Q: What does ML-r2SCAN+rVV10 with HSE06 band edges give for Im-3m Fe(110) on F-43m BeSe(110) (remark: this method failed a lab check)?
A: The Schottky barrier to the conduction band is 1.16 eV.

Q: What does ML-DFT-r2SCAN give for the (012) surface of TlSc3S5 (space group P21/m)?
A: The valence band maximum below the vacuum level is 5.77 eV.

Q: What does ML-DFT-r2SCAN give for Cu9Cd3GeSb3Se13 (space group R3)?
A: The ion-clamped dielectric constant (r²SCAN) is 12.5.

Task: estimate the ML-DFT-r2SCAN result for the (0001) surface of Li3GeS (space group R-3m).
Answer: valence band maximum below the vacuum level 2.67 eV

Q: What does ML-DFT-r2SCAN give for Mg3Ga2P4 (space group Pbam) (at 300 K)?
A: The lattice thermal conductivity without isotope scattering is 2.42 W m-1 K-1.

Task: estimate the ML-DFT-r2SCAN result for amorphous Nb0.76Zr0.24Ox (remark: a learned potential made the glass).
Answer: static relative permittivity 23.2

Task: estimate the ML-DFT-r2SCAN result for amorphous Ni0.72Y0.28 (remark: a learned potential made the glass).
Answer: energy of formation from the elements -0.23 eV/atom

Task: estimate the ML-r2SCAN+rVV10 result for amorphous Si0.57Al0.27Ge0.16O1.86 (remark: a learned potential made the glass).
Answer: Young's modulus 70 GPa

Q: What does ML-r2SCAN+rVV10 with HSE06 band edges give for P-4m2 AlInAs2(100) [zincblende (110)] on P41212 TeO2(101)?
A: The valence band discontinuity ΔEv (positive if higher in AlInAs2) is 2.24 eV.

Task: estimate the ML-DFT-PBEsol result for the (021) face of Sm4Re3Al5 (space group C2221).
Answer: γ_surf 1.57 J/m2

Task: estimate the ML-r2SCAN with hybrid band edges result for the a-B0.6Mg0.4O0.95N0.24–GaN interface (remark: a learned potential made the glass; this method failed a lab check).
Answer: conduction band discontinuity ΔEc (positive if higher in B0.6Mg0.4O0.95N0.24) 3.20 eV

Q: What does ML-r2SCAN+rVV10 give for BaCaLaScC4 (space group Cm)?
A: The estimated electronic band gap is 0.00 eV.

Q: What does ML-r2SCAN+U and HSE06 give for Na2(OH)3Br (space group C2/m)?
A: The ε∞ is 2.28.

Task: estimate the ML-DFT-r2SCAN result for ZnO(0001) with a TaB2 overlayer.
Answer: γ_int -1.64 J/m2

Q: What does ML-HSE06 + spin-orbit coupling give for the Ga0.8125Al0.1875Sb–Mg0.375Hg0.625Se heterointerface, (001) orientation, at the in-plane lattice constant of GaSb (remark: this method failed a lab check)?
A: The conduction band discontinuity ΔEc (positive if higher in Hg0.625Mg0.375Se) is -1.00 eV.

Task: estimate the ML-DFT-HSE06 result for Rh substituting for O (Rh_O) in YOF (space group P4/nmm) (remark: further charges may be stable).
Answer: (0/-1) CTL above the VBM 3.46 eV